| compound | symmetry | system | theory | remark | result |
|---|---|---|---|---|---|
| Al2Ag2PdMoTi2 | P-4m2 | - | ML-r2SCAN | - | predicted band-gap energy 0.0 eV |
| V6Ru5Mn | Immm | - | ML-r2SCAN | - | plasma energy 3.9 eV |
| ZrY6Hf | P4/mmm | - | ML-r2SCAN | - | elastic shear modulus 26 GPa |
| SnInHf4N2 | P-6m2 | (10-11) slab | ML-r²SCAN+rVV10 | - | work function Φ 3.9 eV |
| crystalline Sc on amorphous Al2O3 with 2 O/nm² between them | - | - | ML-r2SCAN | a learned potential made the glass; this method failed a lab check | effective work function 3.3 eV |
| WSi2(110)/ML MoS2 | - | - | ML-r²SCAN+rVV10 | - | unrelaxed work of adhesion 0.9 J m⁻² |
| melt-quenched amorphous SiO2-Y2O3-CaO (molar ratio 91.2:3.6:5.2) | - | - | ML-r²SCAN+rVV10 | a learned potential made the glass | density ρ 2.5 g/cc |
| GaN/a-Sr0.7Ti0.3O1.3 interface | - | - | ML-r²SCAN with hybrid band edges | a learned potential made the glass; this method failed a lab check | conduction band discontinuity (Sr0.7Ti0.3O1.3 relative to GaN) 1.7 eV |
| FeCr2AlF12 | P2 | - | ML-r²SCAN+U | - | predicted band-gap energy 2.3 eV |
| monolayer MoS2 on V(110) | - | - | ML-r²SCAN+rVV10 with HSE06 band edges | this method failed a lab check | Schottky barrier Φ_n 0.9 eV |
| Ba2CaSb2 | Ibam | Sb on Ba's site | ML-r²SCAN+rVV10 with HSE06 band edges | further charges may be stable | transition level ε(+/0) measured from the VBM 0.5 eV |
| Mg2Pt | P4/mmm | (111) slab | ML-r2SCAN | - | work function Φ 3.9 eV |
| Co5Si3AsW6Se | R-3m | - | ML-r2SCAN | - | plasma energy 2.2 eV |
| P-42_1m BaSe3(100)/R-3m GeSb2Te4(0001) stack | - | - | ML-r²SCAN+rVV10 with HSE06 band edges | - | barrier height for holes going from BaSe3 to GeSb2Te4 -1.2 eV |
| Al | - | dilute Sb impurity | ML-r2SCAN | - | heat of solution ΔH_sol from the pure element 1.4 eV |
| amorphous Si62Al38 oxynitride with 38% N | - | - | ML-r2SCAN | a learned potential made the glass | dielectric constant κ (static) 7.3 |
| BiY3O7 | P-1 | (001) slab, from the bulk band edges | ML-HSE06 | - | valence band maximum below the vacuum level 6.3 eV |
| HgPm2O4 | C2/m | - | ML-r2SCAN | - | electronic contribution to the dielectric constant from r2SCAN 4.4 |
| Pt2O3 | P-1 | - | ML-r2SCAN | - | average linear thermal expansion coefficient at 300 K 5 ppm/K |
| TiOS | P4/nmm | (100) slab, from the bulk band edges | ML-HSE06 | - | valence band maximum below the vacuum level 6.6 eV |
| In2LiNaSe2S2 | P3m1 | Sb dopant on a Se site | ML-r²SCAN+rVV10 with HSE06 band edges | further charges may be stable | transition level ε(0/-) measured from the VBM 1.1 eV |
| Lu5NiV2 | I4/mmm | paired Ni-on-Lu and Lu-on-Ni antisites, charge: 0 | ML-r2SCAN | - | close anti-site pair energy 2.7 eV |
| melt-quenched amorphous B0.96In0.04O0.3N0.8 | - | - | ML-r²SCAN with HSE06's shift | a learned potential made the glass; this method failed a lab check | predicted band gap energy by the Tauc method 4.4 eV |
| RhSc2AlSe6 | Pbcm | - | ML-r2SCAN | without LO-TO splitting | highest optical phonon frequency at Γ 377 1/cm |
| MnNb2Se4 | C2/m | - | ML-r2SCAN | without LO-TO splitting | highest optical phonon frequency at Γ 283 1/cm |
| Ga4Cu2Sb2Au2Se11 | P-1 | - | ML-r²SCAN+rVV10 | - | predicted band-gap energy 1.0 eV |
| In2Cu2Te3S | C2 | Ni dopant on a Cu site | ML-HSE06 | further charges may be stable | transition level ε(+/0) measured from the VBM 0.3 eV |
| melt-quenched amorphous Te43As38Sb11Sn8 | - | - | ML-r²SCAN+rVV10 | a learned potential made the glass | elastic modulus (E) 23 GPa |
| GaPdDy | Pnma | - | ML-r2SCAN | - | plasma energy 3.9 eV |
| Co8Zn3Ge5 | Pm-3m | (310) surface | ML-r2SCAN | - | surface energy 1.7 J m⁻² |
| GaY2Ce2Si | P2_1/m | - | ML-r²SCAN, quasi-harmonic to first order | - | average linear CTE at 300 K (r2SCAN) 10 ppm/K |
| K in the Au matrix (T = 600 K) | - | - | ML-r2SCAN | - | free energy of solute segregation to grain boundaries -1.0 eV |